A fitted model's guesses for real and hypothetical materials (not first-principles results)

Task: estimate the ML-r2SCAN meta-GGA result for a neutral O monovacancy in Ca2Tl6Si6SnO19 in Cm, no. 8 (O-rich regime).
Answer: formation energy 3.9 eV

Task: estimate the ML-r2SCAN meta-GGA result for La2Ca2Li4O7 in Ibca, no. 73.
Answer: E_form -2.8 eV atom⁻¹

Q: What does ML-r2SCAN meta-GGA give for NaGd(SeO3)(SeO4) in P21/c?
A: The electron effective mass m* is 5 m_0.

Task: estimate the ML-HSE06 hybrid DFT result for RhCa3N3 in P6_3/m, no. 176.
Answer: estimated band gap 0.0 eV

Q: What does ML-r²SCAN+rVV10 give for Bi2Cu2Zn2YSr2Sb3 in P4/mmm, no. 123?
A: The shear modulus of elasticity is 24 GPa.

Q: What does ML-r²SCAN+rVV10 with HSE06 band edges give for Ca at the In position in InCdAgSe3 in Cm, no. 8 (optimal growth conditions for forming the defect) (remark: further charges may be stable)?
A: The formation energy with the Fermi level at midgap is 1.1 eV.

Q: What does ML-r2SCAN meta-GGA give for B7Si9Ti63Zr21 glass (remark: a learned potential made the glass; the modulus is about 15% above a fully relaxed glass's)?
A: The Young modulus is 103 GPa.

Q: What does ML-r²SCAN, quasi-harmonic to first order give for CaHg3Se4 in I-42m, no. 121?
A: The mean linear thermal expansion coefficient at 300 K from r2SCAN is 4 ppm/K.